1. Y3MgPd4 in P4/mmm, tetragonal: ML-r²SCAN Drude plasma energy ħΩ_p 5.38 eV
2. Er2CuS in Cmcm, orthorhombic: ML-r²SCAN Drude plasma energy ħΩ_p 3.52 eV